Rough figures, taken from calculations and perturbed at random.

For C on Ga's site next to interstitial N in wurtzite GaN (P63mc), the binding energy (positive if they attract) (C_Ga(+1) + N_i(0) → C_Ga–N_i(+1)) at the approximate DFT-r2SCAN level of theory is about 2.7 eV.
Approximate DFT-r2SCAN segregation energy (from the interior of GaP) for the GaP/Si(001) heterojunction with Cu incorporated interstitially at the interface (sheet concentration of 0.84×10¹⁴ atoms/cm²): about -0.76 eV.
Note on the complex formed by substitutional Ca on the Ga site and an interstitial F atom (Ca_Ga–F_i) in α-GaN (remark: Ca_Ga–F_i(0) can rearrange into a lower defect; Ca_Ga–F_i can rearrange into a lower defect; F_i can rearrange into a lower defect): binding energy (positive if they attract) (between neutral defects) with approximate DFT-HSE06 is 1.6 eV.
This section concerns an AlGaAs (Al fraction 0.6875)/InGaAs (In fraction 0.0625) heterostructure, (001) orientation, at the in-plane lattice constant of GaAs, whose hole barrier from the first layer into the second in approximate HSE06 + spin-orbit coupling is -0.41 eV.
Estimated vacancy formation energy for Ga migration by the vacancy mechanism in Rh (Fm-3m, fcc, on Rh's site, paired with a vacancy of Rh) (approximate DFT-r2SCAN): about 2.02 eV.
At the approximate DFT-HSE06 level, the shift of the band offsets (In0.5Ga0.5As less InP) for an interstitial chlorine atom at the interface of In0.5Ga0.5As grown on (001)-oriented InP (sheet concentration of 1.43×10¹⁴ atoms/cm²) (remark: a nearly equal site gives another shift) is -0.10 eV.
Estimated energy relative to the main interface site (in place of Ge, in the third atomic layer of Ge) for As in place of Ge or Si at the interface of Si0.5Ge0.5 on Ge(001) (1.55×10¹⁴ per cm²) (remark: the alloy is an ordered stand-in) (approximate DFT-r2SCAN): 0.09 eV.
Estimated hole barrier from the first layer into the second for a Ge/In0.4375Al0.0625Ga0.5P heterostructure, (110) orientation, at the in-plane lattice constant of GaAs (approximate HSE06 + spin-orbit coupling): 1.11 eV.
Evaluating the metastable transition level below conduction band (+2/+1) for the complex formed by a missing O atom and an interstitial H atom (v_O–H_i) in rutile GeO2 (P4_2/mnm) (remark: the atom fills the vacancy) with approximate DFT-HSE06 gives 2.84 eV.
